Mg3BeSe4 (Amm2), interstitial Be; ML-DD-RSH-CAM (remark: further charges may be stable); transition level above valence band (+1/0) 3.53 eV